Machine-learning estimates, not calculations

[ML-predicted HSE] CuAu-I ordered In₀.₅Ga₀.₅As, nickel-copper pair (Ni_In–Cuᵢ), alloy in an ordered configuration: pairing energy for Fermi energy at the valence band edge (positive means attraction) = 0.37 eV
[ML-HSE] cubic AsGa, arsenic-beryllium pair (As_Ga–Be_Ga): pairing energy for Fermi energy at mid-gap (positive means attraction) = 0.33 eV
[ML-predicted HSE] alpha-Al₂O₃, iron-oxygen pair (Fe_Al–Oᵢ): pairing energy for Fe_Al (q = 0) + Oᵢ (q = -2) -> (Fe_Al-Oᵢ) (q = -2) (positive means attraction) = 0.96 eV
[ML-predicted HSE] HfZrO4 in Pc, In on Hf's site next to Ta on Hf's site, an ordered alloy: pairing energy for In_Hf (q = -1) + Ta_Hf (q = +1) -> (In_Hf-Ta_Hf) (q = 0) (positive means attraction) = 0.24 eV
[surrogate HSE] wurtzite GaN, fluorine-manganese pair (F_N–Mnᵢ): pairing energy for F_N (q = +1) + Mnᵢ (q = 0) -> (F_N-Mnᵢ) (q = +1) (positive means attraction) = 1.04 eV
[ML-HSE] 2H-MoS₂, aluminum-indium pair (Al_Mo–In_Mo): pairing energy for Al_Mo (q = -1) + In_Mo (q = -1) + h⁺ -> (Al_Mo-In_Mo) (q = -1) (positive means attraction) = 0.09 eV
[estimated HSE] zinc-blende InP in F-43m, P on In's site next to interstitial Na: pairing energy for P_In (q = +1) + Naᵢ (q = +1) -> (P_In-Naᵢ) (q = +2) (positive means attraction) = -0.16 eV
[surrogate HSE] hexagonal GeO₂, carbon-silicon pair (C_O–Si_Ge): pairing energy for C_O (q = +3) + Si_Ge (q = 0) + h⁺ -> (C_O-Si_Ge) (q = +4) (positive means attraction) = 0.61 eV
[surrogate HSE] diamond cubic Si, palladium-manganese pair (Pd_Si–Mnᵢ): pairing energy for neutral defects (positive means attraction) = 1.56 eV
[ML-predicted HSE] GaP in F-43m, Be migration by the vacancy mechanism, zinc-blende, on Ga's site, paired with a vacancy of Ga, charge -4: migration barrier = 2.02 eV
[estimated HSE] ceria (CeO₂) in Fm-3m, #225, lutetium-copper pair (Lu_Ce–Cuᵢ) (remark: shallow levels aren't counted): trap level Et − Ev (0/2-) = 3.48 eV
[surrogate HSE] alpha-quartz O₂Si, pair made of zirconium substituting for silicon and an interstitial vanadium atom (remark: shallow levels aren't counted): trap level Et − Ev (0/-) = 6.39 eV
[surrogate HSE] ferroelectric orthorhombic HfO₂, pair made of an interstitial vanadium atom and an interstitial vanadium atom: pairing energy for vanadiumᵢ (q = -2) + vanadiumᵢ (q = -1) -> (vanadiumᵢ-vanadiumᵢ) (q = -3) (positive means attraction) = 0.65 eV
[ML-HSE] wurtzite OZn in P6₃mc, #186, silver-nickel pair (Ag_Zn–Niᵢ): pairing energy for Fermi energy at mid-gap (positive means attraction) = 1.18 eV
[ML-estimated HSE] bixbyite In2O3 in Ia-3, Ga on O's site next to La on In's site (remark: shallow levels aren't counted): trap depth Ec − Et (+/0) = 0.34 eV
[ML-predicted HSE] InGaZnO4 in P2/m, Al on Ga's site next to P on Zn's site, an ordered alloy: pairing energy for neutral defects (positive means attraction) = 0.07 eV
[ML-estimated HSE] Cu2O in Pn-3m, Ag migration by the interstitial mechanism, cuprite, charge +1: migration barrier = 0.26 eV
[estimated r²SCAN] SiGe in F-43m, Be migration by the interstitial mechanism, ordered zinc-blende, charge 0: migration barrier = 0.68 eV
[ML-estimated HSE] β-Ga₂O₃ in C2/m, #12, bromine-germanium pair (Br_O–Ge_Ga): pairing energy for Br_O (q = +1) + Ge_Ga (q = +1) + 2 e⁻ -> (Br_O-Ge_Ga) (q = 0) (positive means attraction) = -0.48 eV
[ML-predicted HSE] tetragonal O₂Zr in P4₂/nmc, #137, diffusion of the Hf_Zr-V_Zr complex, tetragonal, -4 charge state: migration barrier = 3.24 eV
[estimated HSE] zinc blende GaSb in F-43m, #216, potassium-phosphorus pair (K_Ga–P_Sb) (remark: shallow levels aren't counted): trap level Et − Ev (0/-) = 0.25 eV
[ML-estimated r²SCAN] hexagonal N₄Si₃ in P6₃/m, #176, interstitial indium (Inᵢ) diffusion, β-phase, +3 charge state: migration barrier = 0.14 eV
[surrogate HSE] rutile SnO2 in P42/mnm, Sb on Sn's site next to interstitial Mn: pairing energy for Sb_Sn (q = +1) + Mnᵢ (q = +4) -> (Sb_Sn-Mnᵢ) (q = +5) (positive means attraction) = -1.43 eV
[surrogate HSE] C in Fd-3m, Fe on C's site next to interstitial F (remark: shallow levels aren't counted): trap level Et − Ev (-/2-) = 5.01 eV